Calculated results with some random noise added

approximate HSE06 run on monoclinic HfO2, oxygen vacancy paired with interstitial hydrogen (remark: at or just beyond a band edge in HSE06) finished: thermodynamic -2/-3 level above the valence band = 5.95 eV